Properties predicted by machine learning for materials that may not exist (not simulated directly)

Task: estimate the ML-DFT-r2SCAN result for amorphous In63W16Ta11Ga10 oxide (remark: a learned potential made the glass).
Answer: low-frequency dielectric constant 16.4

Task: estimate the ML-DFT-r2SCAN result for Os₃Ba on top of HfSiO₄ (remark: a learned potential made the glass; this method failed a lab check).
Answer: effective gate work function φ_m,eff 3.65 eV

Q: What does ML-r2SCAN+U give for CoFe₃Mg₂O₈ (P1)?
A: The shear modulus μ is 78 GPa.

Q: What does ML-r2SCAN+rVV10 give for Ag(100) on LiGa(100) (remark: this method failed a lab check)?
A: The work of separation is 1.71 J m⁻².